Machine-learning estimates, not calculations

1. Im-3m Fe(100) on P63/mmc InGaO3(11-20): estimated r2SCAN+rVV10 (remark: this method failed a lab check: work of separation) work of separation 2.08 J/m²
2. orthorhombic W₂C(111)/tetragonal TaMoN(001) stack: estimated r2SCAN+rVV10 work of separation 3.03 J/m²
3. tetragonal Ir₃Si(001)/cubic SrO(100) stack: estimated r2SCAN+rVV10 (remark: this method failed a lab check: work of separation) work of separation 1.25 J/m²
4. orthorhombic RuAl₂(001)/tetragonal CdAs₂(100) stack: estimated r2SCAN+rVV10 work of separation 1.74 J/m²